Estimated by a model fitted to DFT

Compound & Theory & W_sep [J m⁻²] \\
\hline
film of cubic YPt2(110) on tetragonal V3B2(100) & ML-estimated r2SCAN+rVV10 & 4.31 \\
film of cubic BaF2(111) on cubic Li2O(111) & ML-estimated r2SCAN+rVV10 & 0.33 \\